However they are worded, all statements below give machine-learned estimates of the named method's results, not calculations or measurements. Some random noise has been added.

The ML-estimated HSE06 result for the total complex binding energy (summed formation energies of the neutral constituents minus that of the neutral cluster) of a complex of one vacancy and one Ge and three In on adjoining lattice sites in diamond cubic Si is 5.9 eV.
Q: What is the ML-estimated HSE06 incremental binding energy (separate cluster and interstitial minus the combined complex, all neutral) for the Ag_i defect held at a vacant site bordered by two C in substitutional positions in silicon? A: 4.08 eV.
Within ML-estimated HSE06, the complex binding energy (neutral defects, > 0 is attractive) for a complex of a substitutional Li impurity at the Si site and a substitutional Zr impurity at the Ge site in zinc-blende GeSi (an ordered alloy) comes to 2.06 eV.
The ML-estimated HSE06 complex binding energy (isolated defects minus complex) for neutral defects for interstitial Cr next to interstitial N in diamond cubic Si (Fd-3m) is about 1.75 eV.
With exchange and correlation described by ML-estimated HSE06, the interstitial trapping energy for a single Na interstitial added to a cluster of four Si substituted next to a vacancy in diamond-cubic Ge (Fd-3m, no. 227) (remark: all defects neutral) is 0.9 eV.
Here the complex binding energy (isolated defects minus complex) for neutral pair from neutral constituents for the (B_i + Ag_i) complex in zinc blende Si0.5Ge0.5 (F-43m, ordered alloy structure) is given by ML-estimated HSE06 as about 1.25 eV.
ML-estimated HSE06 | the defect in diamond-cubic Ge (Fd-3m) made by adding interstitial B to a single Zn4V defect | incremental binding energy (separate cluster and interstitial minus the combined complex, all neutral) | 2.15 eV
Note that the ML-estimated HSE06 association energy for neutral defects (energy cost of separating the pair) for the Sr-Hf pair (SrSi–HfGe) in zinc-blende Si₀.₅Ge₀.₅ (F4̄3m, an ordered alloy) is about 2.4 eV.
Q: What is the ML-estimated HSE06 interstitial trapping energy (energy before capture minus energy after, neutral charge states throughout) for an interstitial Pd atom bound to the vacancy-dopant cluster Sn2V in diamond cubic Si (Fd-3m)? A: 2.9 eV.
